Predictions of a model fitted to DFT for possibly hypothetical materials.

ML-r²SCAN with HSE06 band edges gives a vacancy on the Ba sublattice (V_Ba) in Ba2Si in Pnma, orthorhombic (remark: further charges may be stable) a charge-state transition level (−/0) referenced to the VBM of 0.0 eV.
ML-r²SCAN with HSE06 band edges gives the Si (100)/LaZn interface (remark: this method failed a lab check) an n-type Schottky barrier height of 0.1 eV.
ML-r²SCAN gives the (011) surface of Sc2MgPd2 in Immm a work function of 3.4 eV.
ML-r²SCAN gives the AlN (0001)/Be4B interface a γ_int of 1.9 J/m^2.
ML-r²SCAN+U predicts that Na2MnF6 in I4/mmm, tetragonal has an average electron effective mass of 2.6 m_e.
ML-r²SCAN+rVV10 with HSE06 band edges gives the cubic BAs (110)/orthorhombic RuP2 (010) heterojunction a valence-band offset (film minus the substrate) of 0.7 eV.
ML-r²SCAN gives Ba4Sc14CuPd in I4/mmm, tetragonal a bare plasma frequency ωpl of 1.5 eV.
ML-r²SCAN predicts that the (210) surface plane of ordered Mg0.2Zn0.8Te in I-4, tetragonal has a surface energy of 0.4 J/m^2.
ML-r²SCAN gives SrSi(BO3)2 in R-3, rhombohedral an average electron effective mass of 1.1 m_e.
ML-r²SCAN predicts that the diamond (111)/LaOs2 interface has a γ_int of 2.9 J/m^2.
ML-r²SCAN+rVV10 predicts that the tetragonal AgAlS2 (101)/tetragonal NbP (001) interface (remark: this method failed a lab check) has an ideal work of separation (W_sep) of 2.4 J/m^2.
ML-r²SCAN predicts that Rh3Te2 on InAs(110) has a γ_int of 0.3 J/m^2.
ML-r²SCAN+U gives the (11-20) surface plane of Ba4NiO6 in R-3c, rhombohedral (from the bulk band edges) a valence band maximum below the vacuum level of 3.2 eV.
ML-r²SCAN gives GaAs2O6 in P6_3, hexagonal a predicted bandgap energy of 3.5 eV.
ML-r²SCAN predicts that elpasolite Cs2KLuF6 has a K0 of 35 GPa.
ML-r²SCAN+rVV10 gives the (010) surface plane of Na2VAs2 in Ibam, orthorhombic (from the bulk band edges) a valence band maximum below the vacuum level of 3.1 eV.
ML-r²SCAN+rVV10 with HSE06 band edges predicts that the tetragonal PbClF (001)/orthorhombic Ta3N5 (110) heterojunction has a valence-band offset (film minus the substrate) of -1.8 eV.
ML-HSE06 predicts that Li2LaSiN3 in C2/m, monoclinic has a predicted bandgap energy of 3.1 eV.
ML-r²SCAN+rVV10 gives amorphous Hf41Zr27Si23La9 oxide (remark: a learned potential made the glass) a gravimetric density of 6.4 g/cm3.
ML-r²SCAN gives the c-BN (001)/La interface a γ_int of 1.9 J/m^2.
ML-r²SCAN+rVV10 predicts that C18H15BrNO3P in P-1, triclinic has a predicted bandgap energy of 3.2 eV.
ML-r²SCAN predicts that Ba5Ca3TeO11 in Pm-3n, cubic has an optical dielectric constant calculated with r2SCAN of 3.7.
ML-HSE06 predicts that Cl incorporated on the O sublattice (Cl_O) in cubic In2Ge2O7 (remark: further charges may be stable) has a charge-state transition level (0/+) referenced to the VBM of 3.1 eV.
ML-r²SCAN and r²SCAN+rVV10 predicts that ZnBeTe2 in Cm, monoclinic has a static relative permittivity of 9.